Machine-learning estimates for real and hypothetical materials:

[ML-DFT (r2SCAN)] Hf3Si gate electrode on a-ZrO2 (remark: a learned potential made the glass): unrelaxed work of separation = 3.91 J/m²
[ML-DFT (r2SCAN)] CdIn3SiAg5S10 in Pmn21, (110) facet, from the bulk band edges: valence band maximum below the vacuum level = 5.79 eV
[ML-DD-RSH-CAM] In2TiO5 in Cmcm, Ti on the In site (TiIn) (remark: further charges may be stable): donor level (0/+1) above Ev = 4.18 eV
[ML-DFT (r2SCAN)] Cu on AlGaN2(000-1): interfacial energy = 2.17 J/m²